# Estimates from a network trained on simulations for possibly hypothetical materials (not simulated directly)

[ML-r2SCAN+rVV10] LaNi2 (110)/cubic GeTe (100) junction, lattice match 2 (remark: this method failed a lab check): work of separation = 2.3 J/m²
[ML-r2SCAN+rVV10] Ba2PCl (10-14)/SrF2 (110) junction (remark: this method failed a lab check): work of separation = 0.7 J/m²